## Ba2Al2O5 (Ima2, orthorhombic), Al-on-Ba antisite (Al_Ba), under the most favorable growth conditions for the defect
ML-r²SCAN with HSE06 band edges results
remark: further charges may be stable
defect formation energy with EF halfway between the VBM and CBM: 1.5 eV

## amorphous silicon tin zinc oxide (Si0.63Sn0.22Zn0.15O1.85)
ML-r²SCAN results
remark: a learned potential made the glass
εs: 6.5

## amorphous tantalum magnesium silicon oxide (Ta0.44Mg0.31Si0.25O1.91)
ML-r²SCAN+rVV10 results
remark: a learned potential made the glass
Young's modulus E: 94 GPa

## amorphous ITZO (In:Sn:Zn = 58:23:19)
ML-r²SCAN results
remark: a learned potential made the glass
εs: 16

## PbSnO3–LaAl0.5Sc0.5O3 heterointerface on AgNbO3(001)
an ML model of a dielectric-dependent hybrid with spin–orbit coupling results
remark: this method failed a lab check
Ec(second layer) - Ec(first layer): 2.6 eV

## orthorhombic LaGaO3 (100)/orthorhombic Sb2S3 (100) stack
ML-r²SCAN+rVV10 with HSE06 band edges results
Ev(film) - Ev(substrate): -2.0 eV

## Y3TlS6 (110) (Cmc2_1, orthorhombic)
ML-r²SCAN+rVV10 results
ionization potential (IP): 5.9 eV

## CaAsO3 (P1, triclinic)
ML-r²SCAN+U results
estimated band-gap energy: 4.0 eV

## Sn3GeO8 (Immm, orthorhombic), Sb-on-Sn substitution (Sb_Sn)
ML-r²SCAN with HSE06 band edges results
remark: further charges may be stable
E(+1/0) - E_VBM: 2.9 eV

## β-Ca, dilute Fe impurity
ML-r²SCAN results
enthalpy of solution from the pure element: 1.3 eV

## YSc0.75In0.25O3–Ba0.5Ca0.5Hf0.75Ti0.25O3 heterointerface on PbZr0.25Ti0.75O3(001)
an ML model of a dielectric-dependent hybrid with spin–orbit coupling results
remark: this method failed a lab check
Ev(first layer) - Ev(second layer): 0.3 eV

## In0.125Al0.875Sb/Hg0.5Zn0.5Te on InAs(001)
ML-HSE06 with spin–orbit coupling results
remark: this method failed a lab check
Ev(first layer) - Ev(second layer): 0.0 eV

## amorphous SiLaON (28.4 at.% Si, 9.5 at.% La, 44.8 at.% O and 17.4 at.% N)
ML-r²SCAN+rVV10 results
remark: a learned potential made the glass
Young's modulus E: 99 GPa

## Li6Bi4Rh5 (R32, rhombohedral)
ML-r²SCAN results
bare plasma frequency ωpl: 3.0 eV

## Sr2AgHfS5 (100) (Cmc2_1, orthorhombic)
ML-r²SCAN results
surface formation energy: 0.5 J m⁻²

## SrPb2S3 (C2/m, monoclinic)
ML-r²SCAN+rVV10 results
estimated band-gap energy: 1.9 eV